Compound	Theory	Remark	Energy of formation ΔEf [eV/atom]
melt-quenched amorphous Si0.89B0.11O1.21N0.49	ML-r²SCAN+rVV10	a learned potential made the glass	-2.27
a-Sr76Al24 (density 2.414 g/cm³)	ML-r²SCAN+rVV10	a learned potential made the glass	0.02
melt-quenched amorphous Bi0.55Mg0.4B0.05O0.52N0.52	ML-r²SCAN+rVV10	a learned potential made the glass	-1.17
melt-quenched amorphous Al2O3-Nb2O5 (molar ratio 63:37)	ML-r²SCAN+rVV10	a learned potential made the glass	-3.05
melt-quenched amorphous Sc0.87La0.1Zr0.03O0.61N0.61	ML-r²SCAN+rVV10	a learned potential made the glass	-2.73
amorphous N26Ti42B20H12 at 2.156 g/cm³	ML-r²SCAN+rVV10	a learned potential made the glass	-1.03
melt-quenched amorphous HfO2-SiO2-Sc2O3 (molar ratio 53.6:43.3:3.1)	ML-r²SCAN+rVV10	a learned potential made the glass	-3.38
melt-quenched amorphous Sb38Se35Ge27	ML-r²SCAN+rVV10	a learned potential made the glass	-0.03
amorphous La52Ti36Lu12 oxide	ML-r²SCAN+rVV10	a learned potential made the glass	-3.65
amorphous Mo80Zr20	ML-r²SCAN	a learned potential made the glass	0.25
melt-quenched amorphous B52Pd48 (density 2.986 g/cm³)	ML-r²SCAN+rVV10	a learned potential made the glass	0.11
melt-quenched amorphous TiO2-Al2O3 (molar ratio 94.2:5.8)	ML-r²SCAN+rVV10	a learned potential made the glass	-3.29
melt-quenched amorphous S80In15Si5	ML-r²SCAN+rVV10	a learned potential made the glass	-0.25
amorphous Y11Se65Te24	ML-r²SCAN+rVV10	a learned potential made the glass	-0.24
melt-quenched amorphous SrO-BaO-HfO2 (molar ratio 58:30:12)	ML-r²SCAN+rVV10	a learned potential made the glass	-3.05
melt-quenched amorphous S51As25Sb24	ML-r²SCAN+rVV10	a learned potential made the glass	-0.11
melt-quenched amorphous Al2O3-Y2O3-HfO2-La2O3 (molar ratio 21.9:21.1:43.8:13.3)	ML-r²SCAN+rVV10	a learned potential made the glass	-3.66
amorphous Si75C11B14 at 2.176 g/cm³	ML-r²SCAN+rVV10	a learned potential made the glass	0.36
melt-quenched amorphous Si0.77Al0.23O0.87N0.68	ML-r²SCAN+rVV10	a learned potential made the glass	-2.08
melt-quenched amorphous Si0.72Hf0.28O1.58N0.28	ML-r²SCAN+rVV10	a learned potential made the glass	-2.81
melt-quenched amorphous Si0.95Nb0.05O1.55N0.32	ML-r²SCAN+rVV10	a learned potential made the glass	-2.56
melt-quenched amorphous HfO2-Al2O3-SiO2-Ta2O5 (molar ratio 51:22.9:21.7:4.5)	ML-r²SCAN+rVV10	a learned potential made the glass	-3.36
melt-quenched amorphous Sb37As36Te27	ML-r²SCAN+rVV10	a learned potential made the glass	0.09
amorphous Ni69Y31 oxynitride with 14% N	ML-r²SCAN+rVV10	a learned potential made the glass	-2.09
amorphous Zr61Fe18C21 at 2.391 g/cm³	ML-r²SCAN+rVV10	a learned potential made the glass	-0.06
melt-quenched amorphous BaO-Ta2O5 (molar ratio 98:2)	ML-r²SCAN+rVV10	a learned potential made the glass	-2.80
melt-quenched amorphous Hf0.53Al0.47O1.33N0.29	ML-r²SCAN+rVV10	a learned potential made the glass	-3.12
amorphous Sb50Si12Te38	ML-r²SCAN+rVV10	a learned potential made the glass	0.07
melt-quenched amorphous Ta2O5-SiO2 (molar ratio 39.9:60.1)	ML-r²SCAN+rVV10	a learned potential made the glass	-2.99
amorphous Al72Si16La12 oxynitride with 26% N	ML-r²SCAN+rVV10	a learned potential made the glass	-2.72
amorphous Hf39Zr24Y20Si17 oxynitride with 49% N	ML-r²SCAN+rVV10	a learned potential made the glass	-2.61
amorphous B85Si15 oxynitride with 24% N	ML-r²SCAN+rVV10	a learned potential made the glass	-2.15